Rough figures, taken from calculations and perturbed at random

With approximate hybrid DFT (HSE06), we obtain for Ge on Al's site next to Sc on Al's site in wurtzite AlN in P63mc (remark: some electrons of Ge_Al–Sc_Al(-2) may be the host's own) a pairing energy (positive if bound) for (Ge(Al)–Sc(Al)) (q = -2) from Ge(Al) (q = -1) + Sc(Al) (q = 0) + e⁻ of 0.59 eV.

Calculations on a defect pair of an Y-on-Hf substitution and a Sn-on-Hf substitution in monoclinic hafnium oxide with approximate hybrid DFT (HSE06) (remark: the host may rearrange around Y_Hf(+1)) yield a pairing energy (positive if bound) for (Sn(Hf)–Y(Hf)) (q = +1) from Sn(Hf) (q = 0) + Y(Hf) (q = +1) of -0.01 eV.

With approximate hybrid DFT (HSE06), we obtain for In on Si's site next to Se on Si's site in diamond cubic Si in Fd-3m a pairing energy (positive if bound) for (In(Si)–Se(Si)) (q = 0) from In(Si) (q = -1) + Se(Si) (q = +1) of 1.63 eV.

With approximate hybrid DFT (HSE06), we obtain for a defect pair of H at an interstitial site and the W vacancy in 2H-tungsten diselenide in P6_3/mmc, hexagonal a pairing energy (positive if bound) for Fermi level in the middle of the gap of 0.91 eV.

With approximate hybrid DFT (HSE06), we obtain for He diffusing interstitially in cadmium telluride (charge state 0) an energy barrier for three-dimensional migration of 1.11 eV.

Calculations on a defect pair of H at an interstitial site and a F-on-S substitution in 2H-molybdenum disulfide in P6_3/mmc, hexagonal with approximate hybrid DFT (HSE06) yield an acceptor ionization energy (0/1−) of 1.26 eV.

With approximate hybrid DFT (HSE06), we obtain for Be on B's site next to a vacancy of N in h-BN in P63/mmc a pairing energy (positive if bound) for (Be(B)–V(N)) (q = -1) from Be(B) (q = -1) + V(N) (q = 0) of 2.08 eV.

With approximate hybrid DFT (HSE06), we obtain for a defect pair of a native O interstitial and a F-on-O substitution in hexagonal lanthanum oxide (remark: the host may rearrange around F_O–O_i(+1)) a pairing energy (positive if bound) for (F(O)–O(i)) (q = +1) from F(O) (q = +1) + O(i) (q = 0) of -0.14 eV.

With approximate hybrid DFT (HSE06), we obtain for a defect pair of the Si vacancy and a C-on-Si substitution in zinc-blende SiGe in F-43m, cubic (an ordered alloy) (remark: C_Si–v_Si(0) can rearrange into a lower defect; C_Si–v_Si can rearrange into a lower defect) an acceptor ionization energy (0/1−) of 0.7 eV.

With approximate hybrid DFT (HSE06), we obtain for a defect pair of H at an interstitial site and an Y-on-Sn substitution in α-tin monoxide in P4/nmm, tetragonal a pairing energy (positive if bound) for Fermi level in the middle of the gap of 1.02 eV.

Calculations on a defect pair of a N-on-O substitution and a N-on-O substitution in zircon (ZrSiO4) with approximate hybrid DFT (HSE06) (remark: N_O–N_O(+4) may not be converged; the host may rearrange around N_O–N_O(+3); the host may rearrange around N_O–N_O(+4)) yield a transition level ε(4+/3+) measured from the VBM of 0.32 eV.

With approximate hybrid DFT (HSE06), we obtain for a defect pair of an Y-on-Al substitution and an Y-on-Al substitution in α-alumina in R-3c, rhombohedral a pairing energy (positive if bound) for Fermi level at the conduction band minimum of 0.54 eV.

With approximate hybrid DFT (HSE06), we obtain for a defect pair of a Si-on-Al substitution and a Hf-on-Al substitution in rhombohedral perovskite lanthanum aluminate a pairing energy (positive if bound) for (Hf(Al)–Si(Al)) (q = +2) from Hf(Al) (q = +1) + Si(Al) (q = +1) of -0.01 eV.

With approximate hybrid DFT (HSE06), we obtain for a defect pair of a W-on-In substitution and a Sn-on-In substitution in IGZO in P2/m, monoclinic (an ordered alloy) a pairing energy (positive if bound) for (Sn(In)–W(In)) (q = +2) from Sn(In) (q = +1) + W(In) (q = +1) of -0.64 eV.

Calculations on N on C's site next to S on C's site in C in Fd-3m with approximate hybrid DFT (HSE06) (remark: N_C–S_C(-1) has rearranged away from the named sites) yield a pairing energy (positive if bound) for (N(C)–S(C)) (q = -1) from N(C) (q = -1) + S(C) (q = 0) of 2.92 eV.

Calculations on a defect pair of a Mg-on-Si substitution and a Ga-on-Si substitution in 4H-silicon carbide in P6_3mc, hexagonal with approximate hybrid DFT (HSE06) yield a pairing energy (positive if bound) for Fermi level at the valence band maximum of 0.07 eV.